ordered Mg₀.₅Zn₀.₅SiN₂ (space group P-3m1, #164)
functional: ML-r²SCAN
predicted logarithmic volume derivative of the minimum direct bandgap: -6.65 eV

Ni₅(PO₄)₄ (space group P-1, #2)
functional: ML-r2SCAN+U
predicted logarithmic volume derivative of the minimum direct bandgap: -0.64 eV

Sn₄TeO₃ (space group Pm, #6)
functional: ML-r2SCAN+rVV10
predicted logarithmic volume derivative of the minimum direct bandgap: 1.92 eV

Li2CrSi4O10 (space group Fm-3m)
functional: ML-r2SCAN+U
predicted logarithmic volume derivative of the minimum direct bandgap: 1.43 eV

Pb₂Pr₂O₇ pyrochlore
functional: ML-r²SCAN
remark: 4f levels left out
predicted logarithmic volume derivative of the minimum direct bandgap: -5.01 eV

LuInO₃ (space group Pnma, #62)
functional: ML-r²SCAN
predicted logarithmic volume derivative of the minimum direct bandgap: -6.34 eV

Li₂TiHfO₅ (space group R3c, #161)
functional: ML-r²SCAN
predicted logarithmic volume derivative of the minimum direct bandgap: -1.47 eV

Ba₂MnMoO₆ (space group Fm-3m, #225)
functional: ML-r²SCAN
predicted logarithmic volume derivative of the minimum direct bandgap: 6.58 eV

S₈H₁₃YO₂ (space group P2₁, #4)
functional: ML-r2SCAN+rVV10
predicted logarithmic volume derivative of the minimum direct bandgap: 0.65 eV

C₁₁H₁₃S₂O₅PZn (space group P2₁, #4)
functional: ML-r2SCAN+rVV10
predicted logarithmic volume derivative of the minimum direct bandgap: 0.91 eV

Mg₃Te₂Se (space group Cc, #9)
functional: ML-r2SCAN+rVV10
predicted logarithmic volume derivative of the minimum direct bandgap: -4.42 eV

Ca₂As₆O₁₁ (space group F222, #22)
functional: ML-r²SCAN
predicted logarithmic volume derivative of the minimum direct bandgap: 1.36 eV

NaNiP₂O₇ (space group I-4, #82)
functional: ML-r2SCAN+U
predicted logarithmic volume derivative of the minimum direct bandgap: -1.29 eV

titanium oxynitrate (TiO(NO₃)₂) (space group I-43m, #217)
functional: ML-r2SCAN+U
predicted logarithmic volume derivative of the minimum direct bandgap: -1.49 eV

Ba₂Mg₂As₃ (space group C2/m, #12)
functional: ML-r2SCAN+rVV10
predicted logarithmic volume derivative of the minimum direct bandgap: -0.01 eV

C₅H₉N₂Pd₈Ho (space group C222₁, #20)
functional: ML-r2SCAN+rVV10
remark: 4f levels left out
predicted logarithmic volume derivative of the minimum direct bandgap: 2.41 eV

CsCuGaAt₅ (space group Cm, #8)
functional: ML-r2SCAN+rVV10
predicted logarithmic volume derivative of the minimum direct bandgap: -0.03 eV

Au₉H₉BrCuN₅ (space group P-1, #2)
functional: ML-r2SCAN+rVV10
predicted logarithmic volume derivative of the minimum direct bandgap: 1.26 eV

NiTi₂NbO₈ (space group Cmmm, #65)
functional: ML-r2SCAN+U
predicted logarithmic volume derivative of the minimum direct bandgap: -3.31 eV

Bi2CaPdO6 (space group P1)
functional: ML-r2SCAN+U
predicted logarithmic volume derivative of the minimum direct bandgap: 0.67 eV

Ba₃Zr₂S₇ (space group Pnma, #62)
functional: ML-r2SCAN+rVV10
predicted logarithmic volume derivative of the minimum direct bandgap: 1.85 eV

Ba₂SrMgTa₂O₉ (space group P3m1, #156)
functional: ML-r²SCAN
predicted logarithmic volume derivative of the minimum direct bandgap: -1.36 eV

C20H14S4O4 (space group P-1)
functional: ML-r2SCAN+rVV10
predicted logarithmic volume derivative of the minimum direct bandgap: 0.75 eV